Neural-network predictions for possibly hypothetical materials (not calculations)

CsGeO₂Cl (space group P2₁/m); ML-r2SCAN shifted to the HSE06 gap; direct contribution to the absorption coefficient at 589 nm: 0.0 per μm
AgPuCl5 (space group Ibam); ML-r2SCAN+rVV10 shifted to the HSE06 gap; direct contribution to the absorption coefficient at 589 nm: 4.5 per μm
TlSi2TeSeClO6 (space group P21/m); ML-r2SCAN shifted to the HSE06 gap with spin–orbit coupling; direct contribution to the absorption coefficient at 589 nm: 0.0 per μm
Ti₃TeO₈ (space group C2); ML-r2SCAN+U+rVV10 shifted to the HSE06 gap; direct contribution to the absorption coefficient at 589 nm: 0.0 per μm
C₄H₁₀Ga₁₀O₈P₂Mg₃ (space group C2/c); ML-r2SCAN+rVV10 shifted to the HSE06 gap; direct contribution to the absorption coefficient at 589 nm: 0.0 per μm
BaMoO₄ (barium molybdate) (space group Pnma); ML-r2SCAN shifted to the HSE06 gap; direct contribution to the absorption coefficient at 589 nm: 0.0 per μm
HgCs₂Br₃F (space group Immm); ML-r2SCAN+rVV10 shifted to the HSE06 gap; direct contribution to the absorption coefficient at 589 nm: 0.0 per μm
GaRbTe₂ (space group I4/mcm); ML-r2SCAN shifted to the HSE06 gap with spin–orbit coupling; direct contribution to the absorption coefficient at 589 nm: 1.1 per μm
La₂LiNaTe₄ (space group P2/m); ML-r2SCAN shifted to the HSE06 gap with spin–orbit coupling; direct contribution to the absorption coefficient at 589 nm: 1.2 per μm
Ba3Y4Si3B6O24 (space group C222); ML-r2SCAN shifted to the HSE06 gap; direct contribution to the absorption coefficient at 589 nm: 0.0 per μm
NiC6N2O4Br2 (space group C2/m); ML-r2SCAN+rVV10 shifted to the HSE06 gap; direct contribution to the absorption coefficient at 589 nm: 0.0 per μm
SnCs₂Te₃ (space group Cmcm); ML-r2SCAN+rVV10 shifted to the HSE06 gap; direct contribution to the absorption coefficient at 589 nm: 9.3 per μm
Ti₃AsO₈H₄ (space group P31m); ML-r2SCAN+U shifted to the HSE06 gap; direct contribution to the absorption coefficient at 589 nm: 0.1 per μm
Sm2O(SO3)2 (space group P42/ncm); ML-r2SCAN shifted to the HSE06 gap; direct contribution to the absorption coefficient at 589 nm: 0.0 per μm
XeF3 (space group P21/c); ML-r2SCAN+rVV10 shifted to the HSE06 gap; direct contribution to the absorption coefficient at 589 nm: 0.0 per μm
W₂Re₆Se₄O₃₉ (space group P2₁); ML-r2SCAN+rVV10 shifted to the HSE06 gap; direct contribution to the absorption coefficient at 589 nm: 0.0 per μm